Neural-network predictions (not calculations).

Within ML-r2SCAN+rVV10 with HSE06 band edges, the HfRu(100)/KSnAs(101̄0) contact (remark: this method failed a lab check) is found to have an electron barrier of 0.80 eV. the MoP(101̄0)/AlF₃(112̄0) contact, lattice match 3 was studied in ML-r2SCAN+rVV10 with HSE06 band edges (remark: this method failed a lab check), where its electron barrier equals 3.18 eV. Within ML-r2SCAN+rVV10 with HSE06 band edges, R-3m Sb(0001) on Pm-3m SrZrO3(110), fit 3 (remark: this method failed a lab check) is found to have an electron barrier of 1.86 eV. Within ML-r2SCAN+rVV10 with HSE06 band edges, the PdCoO₂(011̄2)/Gd₂O₃(110) contact (remark: this method failed a lab check; 4f levels left out) is found to have an electron barrier of 2.99 eV. Within ML-r2SCAN+rVV10 with HSE06 band edges, Im-3m Fe(110) on R-3m RbErS2(10-14) (remark: this method failed a lab check; 4f levels left out) is found to have an electron barrier of 0.60 eV. the NdSe(100)/tetragonal BaTiO₃(100) contact was studied in ML-r2SCAN+rVV10 with HSE06 band edges (remark: this method failed a lab check; 4f levels left out), where its electron barrier equals 0.01 eV. Within ML-r2SCAN+rVV10 with HSE06 band edges, P21/m Ta2Se3(10-1) on F-43m ZnS(110) (remark: this method failed a lab check) is found to have an electron barrier of 1.44 eV. Pm-3m NiAl(110) on Fd-3m Ge(100) was studied in ML-r2SCAN+rVV10 with HSE06 band edges (remark: this method failed a lab check), where its electron barrier equals 0.61 eV.